Surrogate-model predictions

ML-HSE06 hybrid DFT gives S on C's site next to interstitial Na in 3C-SiC in F-43m a binding energy (positive if they attract) (Fermi level at the valence band's top) of -0.99 eV.

ML-predicted HSE06 hybrid DFT gives a nearest-neighbor C_Hf–Lu_Hf pair in o-HfO₂ in Pca2₁ (remark: shallow levels aren't counted) a transition level above valence band (-1/-3) of 4.47 eV.